# ML estimates for real and hypothetical materials (not calculations)

formula & symmetry & system & method & result \\
\hline
Ag$_8$Sb$_7$AsO$_{24}$ & P2$_1$/m & - & ML-r2SCAN+SOC & conduction-band spin splitting Δ$_c$ 0.0 meV \\
La2RhIrCr2O2 & P-4m2 & - & ML-r2SCAN meta-GGA & predicted band-gap energy (incl. SOC) 0.00 eV \\
V$_7$CoBr$_{12}$ & R-3 & - & ML-r2SCAN meta-GGA & r2SCAN band gap without spin-orbit coupling 0.93 eV \\
PtCoZnMnO$_6$ & P-1 & (010) face & ML-r2SCAN meta-GGA & predicted band gap at the surface 0.61 eV \\